Estimated by a model fitted to DFT

crystal	symmetry	case	theory	result
quartz (silica)	P3_221	(Sn(Si) + Li(Si)) complex	ML-estimated DFT-HSE06	pair binding energy for (Li(Si)–Sn(Si))[−] from Li(Si)[−] + Sn(Si)[0] (> 0 is attractive) 1.25 eV
monoclinic HfO2	P21/c	Si on Hf's site next to interstitial Ni	ML-DFT-HSE06	pair binding energy for (Si(Hf)–Ni(i))[−] from Si(Hf)[−] + Ni(i)[0] (> 0 is attractive) 1.34 eV
cuprite (cuprous oxide)	-	(I(O) + Al(Cu)) complex	ML-predicted DFT-HSE06	pair binding energy for Fermi level in the middle of the gap (> 0 is attractive) 0.53 eV
wurtzite BeO	P63mc	P on O's site next to a vacancy of O	estimated DFT-HSE06	pair binding energy for (P(O)–V(O))[5+] from P(O)[3+] + V(O)[2+] (> 0 is attractive) -2.19 eV
HfZrO4	Pc	K on Zr's site next to N on O's site, an ordered alloy	ML-DFT-HSE06	pair binding energy for Fermi level at the conduction band minimum (> 0 is attractive) -0.83 eV
zinc-blende gallium arsenide	-	(Nb(Ga) + Cu(Ga)) complex	estimated DFT-HSE06	pair binding energy for (Cu(Ga)–Nb(Ga))[+] from Cu(Ga)[−] + Nb(Ga)[2+] (> 0 is attractive) 0.67 eV
4H-silicon carbide	-	(N(C) + Cl(C)) complex	ML-estimated DFT-HSE06	pair binding energy for neutral pair from neutral constituents (> 0 is attractive) 1.12 eV
θ-alumina	C2/m	(Mn(i) + Si(Al)) complex	estimated DFT-HSE06	pair binding energy for neutral pair from neutral constituents (> 0 is attractive) 1.06 eV
zinc-blende SiGe	-	(Si(i) + Mn(Ge)) complex, modeled as an ordered alloy	ML-DFT-HSE06	pair binding energy for (Mn(Ge)–Si(i))[−] from Mn(Ge)[−] + Si(i)[0] (> 0 is attractive) 1.34 eV
monoclinic ZrO2	P21/c	As on O's site next to Sr on Zr's site	ML-predicted DFT-HSE06	pair binding energy for neutral pair from neutral constituents (> 0 is attractive) 3.63 eV
molybdenite (molybdenum disulfide)	P6_3/mmc	(Be(i) + Sb(Mo)) complex	estimated DFT-HSE06	pair binding energy for neutral pair from neutral constituents (> 0 is attractive) 1.74 eV
tetragonal rutile tin dioxide	-	(F(O) + B(Sn)) complex	ML-estimated DFT-HSE06	pair binding energy for Fermi level at the conduction band minimum (> 0 is attractive) 1.15 eV
diamond cubic silicon	-	(Mn(i) + S(Si)) complex	ML-predicted DFT-HSE06	pair binding energy for (S(Si)–Mn(i))[2+] from S(Si)[+] + Mn(i)[+] (> 0 is attractive) 0.78 eV
zinc-blende ZnS	-	(Hf(Zn) + Ba(Zn)) complex	ML-estimated DFT-HSE06	pair binding energy for (Ba(Zn)–Hf(Zn))[+] from Ba(Zn)[0] + Hf(Zn)[+] (> 0 is attractive) 0.16 eV
wurtzite gallium nitride	P6_3mc	(Mo(Ga) + Mg(Ga)) complex	ML-predicted DFT-HSE06	pair binding energy for (Mg(Ga)–Mo(Ga))[0] from Mg(Ga)[−] + Mo(Ga)[+] (> 0 is attractive) 0.56 eV
romarchite (tin monoxide)	-	(Ta(Sn) + Ga(Sn)) complex	surrogate DFT-HSE06	pair binding energy for (Ga(Sn)–Ta(Sn))[0] from Ga(Sn)[−] + Ta(Sn)[+] (> 0 is attractive) 0.31 eV
cubic diamond (carbon)	-	(Cr(i) + Al(C)) complex	surrogate DFT-HSE06	pair binding energy for Fermi level at the valence band maximum (> 0 is attractive) 2.34 eV
beta-Si3N4	P63/m	In on Si's site next to a vacancy of N	ML-predicted DFT-HSE06	pair binding energy for Fermi level at the conduction band minimum (> 0 is attractive) -0.2 eV
sinoite (disilicon dinitride oxide)	-	(V(N) + Mg(Si)) complex	ML-DFT-HSE06	pair binding energy for (Mg(Si)–V(N))[−] from Mg(Si)[2−] + V(N)[+] (> 0 is attractive) 3.44 eV
cubic yttrium oxide	Ia-3	(Si(Y) + I(O)) complex	ML-DFT-HSE06	pair binding energy for (I(O)–Si(Y))[2+] from I(O)[+] + Si(Y)[+] (> 0 is attractive) 1.12 eV
fluorite calcium fluoride	-	(Si(Ca) + Br(F)) complex	ML-predicted DFT-HSE06	pair binding energy for (Br(F)–Si(Ca))[4−] from Br(F)[−] + Si(Ca)[2−] + e⁻ (> 0 is attractive) 1.62 eV
rutile GeO2	P42/mnm	Ga on Ge's site next to Ta on Ge's site	ML-predicted DFT-HSE06	pair binding energy for (Ga(Ge)–Ta(Ge))[0] from Ga(Ge)[−] + Ta(Ge)[+] (> 0 is attractive) 0.5 eV
rutile TiO2	P42/mnm	Al on Ti's site next to interstitial C	surrogate DFT-HSE06	pair binding energy for neutral pair from neutral constituents (> 0 is attractive) 2.81 eV
A-lanthanum oxide	-	(Lu(La) + C(O)) complex	ML-estimated DFT-HSE06	pair binding energy for neutral pair from neutral constituents (> 0 is attractive) 0.42 eV